a (001)-oriented tetragonal LaAuAs2 surface (P4/nmm, tetragonal) was studied in ML-r2SCAN, where its adsorption energy of H2O by r2SCAN equals -0.61 eV.
Within ML-RPBE, a (20-21)-oriented trigonal B2AsP surface (P3m1, trigonal) is found to have an adsorption energy of N by RPBE of 0.45 eV.
a (001)-oriented tetragonal ordered Ba0.5Ca0.5AlInGe2 surface (I4/m, tetragonal) was studied in ML-RPBE, where its adsorption energy of H by RPBE equals 0.19 eV.
Within an ML model of the study of adsorption in HSE06 (starting from r2SCAN+rVV10's structures), a (112)-oriented tetragonal ZrVAg surface (P4/nmm, tetragonal) is found to have an adsorption energy of NH3 by HSE06 of -1.16 eV.
a (11-23)-oriented hexagonal TaAl12 surface (P63/m, hexagonal) was studied in ML-RPBE, where its adsorption energy of O by RPBE equals -1.77 eV.
a (100)-oriented tetragonal InCuAl2Se4 surface (I-4, tetragonal) was studied in ML-RPBE, where its adsorption energy of O by RPBE equals -0.25 eV.
a (110)-oriented cubic ordered MgTe0.125Se0.875 surface (F-43m, cubic) was studied in ML-RPBE, where its adsorption energy of H by RPBE equals 1.70 eV.
Within ML-r2SCAN, the (10-11) surface plane of rhombohedral Fe3Se4 (triiron tetraselenide) (R-3, rhombohedral) is found to have an adsorption energy of C by r2SCAN of 3.76 eV.